1. amorphous Fe80Te20 oxide: ML-r2SCAN+rVV10 (remark: a learned potential made the glass) ΔE_form -1.85 eV per atom
2. BaCa2Mg9 [R-3m], neutral Ba-site vacancy (VBa), barium chemical potential at its upper limit: ML-DFT-r2SCAN defect formation energy 2.21 eV
3. amorphous Si86Mo14 oxide: ML-r2SCAN+rVV10 (remark: a learned potential made the glass) ΔE_form -2.87 eV per atom
4. crystalline Ru on a-SiO2: ML-DFT-r2SCAN (remark: a learned potential made the glass; this method failed a lab check) effective gate work function φm,eff 4.59 eV